- BaS(100) on CdO(100), coincidence cell 2: ML-r2SCAN+rVV10 (remark: this method failed a lab check) work of interfacial separation 0.64 J/m2